Task: estimate the ML-r2SCAN result for the BeSi2O5(010) surface (Ccc2).
Answer: surface energy γ 1.04 J/m²

Task: estimate the ML-r2SCAN result for the Ti4Ta3(100) surface (P2_1/m).
Answer: surface energy γ 2.06 J/m²

Task: estimate the ML-r2SCAN result for the (100) surface of Cu2InSbS4 (I-4).
Answer: surface energy γ 0.35 J/m²

Q: What does ML-r²SCAN+rVV10 give for the LuZr2Cu3(11-20) surface (R3m)?
A: The surface energy γ is 1.85 J/m².